Estimated by a model fitted to DFT

We ran surrogate r2SCAN on diffusion of the In_C-V_C complex in 4H-SiC (P63mc) (charge state -1) and found that its migration barrier is 5.37 eV.
We ran estimated HSE06 on diffusion of the C_As-V_As complex in zinc blende GaAs (F-43m) (charge state -1) and found that its migration barrier is 2.51 eV.
When diffusion of interstitial cobalt in ordered zinc blende In0.5Ga0.5As (P-4m2) (charge state +2) is calculated with ML-predicted HSE06, the migration barrier is 0.49 eV.
We ran estimated HSE06 on diffusion of interstitial titanium in cuprite Cu2O (Pn-3m) (charge state +4) and found that its migration barrier is 0.9 eV.
When diffusion of interstitial niobium in diamond-cubic Si (Fd-3m) (charge state 0) is calculated with ML-predicted r2SCAN, the migration barrier is 2.29 eV.
When diffusion of interstitial cobalt in bixbyite Sc2O3 (Ia-3) (charge state +3) is calculated with ML-estimated r2SCAN, the migration barrier is 2.06 eV.
We ran estimated r2SCAN on diffusion of interstitial sodium in rock salt MgO (Fm-3m) (charge state +1) and found that its migration barrier is 1.03 eV.
When Ge migration by the interstitial mechanism in CdTe (F-43m) (zinc-blende, charge -2) is calculated with ML-estimated r2SCAN, the migration barrier is 0.82 eV.